{"formula": "Y2O3", "sg": "C2/m", "case": "interstitial Li, in the growth that favours it most", "xc": "ML-r²SCAN with HSE06 band edges", "remark": "further charges may be stable", "formation energy with Fermi level in mid gap [eV]": -0.63}
{"formula": "orthorhombic barium indium oxide", "case": "sulfur substituting for oxygen, growth conditions most conducive to defect formation", "xc": "ML-r²SCAN with HSE06 band edges", "remark": "further charges may be stable", "formation energy with Fermi level in mid gap [eV]": 1.64}